According to ML-r2SCAN, the (110) surface of K2TlInGeSe6 [Cmc21] has an ionization potential (IP) of 4.9 eV. At the ML-r2SCAN level, a Sc$_{2}$Si$_{2}$O$_{7}$(010) slab [No. 14] shows an ionization potential (IP) of 7.6 eV.